Machine-learning estimates, not calculations

At the surrogate HSE06 level, a complex of Na incorporated on the La sublattice and Ca incorporated on the La sublattice in hexagonal lanthanum(III) oxide shows a pairing energy ((Ca_La-Na_La) (q = -1) from Ca_La (q = -1) + Na_La (q = 0), isolated defects minus complex) of 0.43 eV.

According to estimated HSE06, a complex of Hf incorporated on the In sublattice and Cl incorporated on the P sublattice in zincblende indium monophosphide [F-43m] has a pairing energy ((Cl_P-Hf_In) (q = +3) from Cl_P (q = +2) + Hf_In (q = +1), isolated defects minus complex) of -0.71 eV.

At the ML-predicted HSE06 level, a complex of Na in an interstitial position and Si incorporated on the Hf sublattice in monoclinic hafnium dioxide shows a pairing energy ((Si_Hf-Na_i) (q = -1) from Si_Hf (q = -2) + Na_i (q = +1), isolated defects minus complex) of 1.35 eV.

According to ML-predicted HSE06, a complex of a vacancy on the Si sublattice and Cl incorporated on the N sublattice in disilicon dinitride oxide [Cmc2_1] has a pairing energy ((Cl_N-V_Si) (q = 0) from Cl_N (q = +2) + V_Si (q = -2), isolated defects minus complex) of 5.66 eV.

At the ML-HSE06 level, a complex of a substitutional Zn atom and a substitutional Au atom in diamond cubic elemental silicon shows a pairing energy (neutral pair from neutral constituents, isolated defects minus complex) of 1.68 eV.

At the ML-estimated HSE06 level, a complex of Re incorporated on the Zr sublattice and La incorporated on the Hf sublattice in ordered Hf0.5Zr0.5O2 [Pc] (ordered alloy phase) shows a pairing energy (neutral pair from neutral constituents, isolated defects minus complex) of 3.24 eV.

At the ML-predicted HSE06 level, a complex of Mg incorporated on the Al sublattice and As incorporated on the N sublattice in w-aluminium nitride shows a pairing energy ((As_N-Mg_Al) (q = +1) from As_N (q = +1) + Mg_Al (q = 0), isolated defects minus complex) of 1.61 eV.

At the ML-predicted HSE06 level, a complex of Cu in an interstitial position and Cr in an interstitial position in alpha-gallium mononitride shows a pairing energy ((Cr_i-Cu_i) (q = 0) from Cr_i (q = 0) + Cu_i (q = +1) + e⁻, isolated defects minus complex) of 1.13 eV.

According to surrogate HSE06, a complex of Ti incorporated on the Ga sublattice and C incorporated on the Ga sublattice in β-gallia has a pairing energy ((C_Ga-Ti_Ga) (q = +3) from C_Ga (q = +2) + Ti_Ga (q = +1), isolated defects minus complex) of -0.26 eV.

According to surrogate HSE06, a complex of Ti incorporated on the Al sublattice and Ba incorporated on the Al sublattice in sapphire (aluminium oxide) has a pairing energy (Fermi level in the middle of the gap, isolated defects minus complex) of 0.97 eV.

At the ML-predicted HSE06 level, a complex of Se incorporated on the P sublattice and Al incorporated on the Ga sublattice in 3C-gallium monophosphide shows a pairing energy ((Al_Ga-Se_P) (q = +1) from Al_Ga (q = 0) + Se_P (q = +1), isolated defects minus complex) of 0.02 eV.

At the ML-HSE06 level, Si on In's site next to interstitial C in bixbyite In2O3 [Ia-3] shows a pairing energy ((Si_In-C_i) (q = +1) from Si_In (q = +1) + C_i (q = 0), isolated defects minus complex) of 1.61 eV.